1. Cu$_5$NiSn$_2$ (Immm): ML-r²SCAN imaginary part of the dielectric constant due to interband transitions at 0.75 eV 44.2
2. SrBe4Zn3Ni5Sn2 (P4/mmm): ML-r²SCAN imaginary part of the dielectric constant due to interband transitions at 0.75 eV 42.0